Mn3Ir24Ge5 (P4/mmm), (001) surface / ML-r²SCAN / specific surface energy: 1.85 J m⁻²
Ga2AsP (001) (P-4m2) [zincblende (100)]/Ba2BiSbO6 (10-11) (R-3) interface / ML-r²SCAN+rVV10 (remark: this method failed a lab check) / ideal work of separation: 1.05 J m⁻²
Y2PdSb2(0001) surface (R3m) / ML-GGA-PBEsol / specific surface energy: 1.15 J m⁻²
Rb2Hf3N5 (R-3m) / ML-r²SCAN / ρ(300 K): 74 μΩ·cm
FrClO4 (F-43m) / ML-r²SCAN / ε_inf: 2.15
MgZr2N3(150) surface (Immm) / ML-r²SCAN / workfunction: 2.14 eV
monoclinic CoAs2, sulfur on the arsenic site (S(As)) / ML-r²SCAN with HSE06 band edges (remark: further charges may be stable) / trap level Et − Ev (1+/0): 0.39 eV
Ag2SiP2 (I-42d) / ML-HSE / formation energy: -0.10 eV per atom
AlAs0.4375P0.5625/CdTe on Zn0.625Cd0.375S(001) / ML-HSE06 + spin-orbit coupling (remark: this method failed a lab check) / CBO (second layer − the first layer): -0.20 eV
GeSi2Te6 (Ibam) / ML-G0W0 with spin-orbit coupling / estimated band-gap energy: 1.01 eV
Dy2CF2 (R-3m) / ML-HSE (remark: 4f levels left out) / estimated band-gap energy: 1.77 eV
C22Rb18CoN2O10 (P-1) / ML-r²SCAN+rVV10 / shear modulus: 10.2 GPa
C13H12O4 (P21) / ML-r²SCAN+rVV10, without spin-orbit coupling, averaged at 300 K, over all directions / average hole effective mass: 8.7 m0
PtNi3Si2 (P63/mmc) / ML-r²SCAN, quasi-harmonic to first order / mean linear thermal expansion coefficient at 300 K from r2SCAN: 11.4 ×10⁻⁶ K⁻¹
In0.5625Ga0.4375P0.375Sb0.625/GaSb grown on InAs(110) / ML-HSE06 + spin-orbit coupling (remark: this method failed a lab check) / CBO (second layer − the first layer): 0.40 eV
CaSc2S4 (Fddd) / ML-r²SCAN (remark: without LO-TO splitting) / highest optical phonon frequency at Γ: 376 cm⁻¹